Machine-learning estimates, not calculations

{"formula": "wurtzite GaN", "sg": "P63mc", "case": "nearest-neighbour configuration of the Te_N substitutional defect and La on the Ga sublattice", "xc": "estimated HSE06", "binding energy of the +3 complex [eV]": 0.41}
{"formula": "4H-SiC", "case": "Ge on Si's site next to interstitial Na", "xc": "estimated HSE06", "reaction energy gain for Ge_Si(0) + Na_i(+1) → Ge_Si–Na_i(+1) [eV]": 0.09}
{"formula": "monoclinic HfO2", "sg": "P21/c", "case": "nearest-neighbour configuration of the Li-on-Hf substitution and Fe at an interstitial site", "xc": "ML-predicted HSE06", "pair binding energy for a Fermi level at mid-gap [eV]": 2.43}
{"formula": "In0.5Ga0.5As, with In and Ga in alternate (001) planes (the real alloy is mostly random)", "case": "Cu on In's site next to Nb on Ga's site", "xc": "ML-estimated HSE06", "binding energy, neutral complex from neutral partners [eV]": 1.42}
{"formula": "zinc-blende GaAs", "case": "Al_Ga-In_Ga pair", "xc": "estimated HSE06", "binding energy (positive if they attract) (Fermi level at mid-gap) [eV]": -0.01}
{"formula": "HfZrO4", "sg": "Pc", "case": "V_O-Mn_i complex, an ordered alloy", "xc": "ML-predicted HSE06", "binding energy for v_O(+2) + Mn_i(+5) → v_O–Mn_i(+7) [eV]": -0.6}
{"formula": "bulk 2H-MoS2", "case": "W_Mo-W_Mo pair", "xc": "ML-estimated HSE06", "Fermi-level-dependent binding energy at mid-gap [eV]": -0.17}
{"formula": "rutile SnO2", "case": "Si_Sn substitution beside indium on the tin site", "xc": "ML-estimated HSE06", "binding energy associated with In_Sn(-1) + Si_Sn(0) → In_Sn–Si_Sn(-1) [eV]": 0.2}
{"formula": "anatase TiO2", "sg": "I41/amd", "case": "F on O's site next to Mg on Ti's site", "xc": "ML-predicted HSE06", "defect-pair binding energy for F_O(+1) + Mg_Ti(0) → F_O–Mg_Ti(+1) [eV]": 0.37}
{"formula": "wurtzite AlN", "sg": "P63mc", "case": "As in place of one N atom paired with Zn in place of one Al atom", "xc": "estimated HSE06", "binding energy with the Fermi level at the valence band's top [eV]": 2.72}
{"formula": "alpha-Ge", "case": "Cd_Ge-Sn_Ge pair", "xc": "surrogate HSE06", "binding energy (positive if they attract) (Cd_Ge(-2) + Sn_Ge(0) → Cd_Ge–Sn_Ge(-2)) [eV]": -0.13}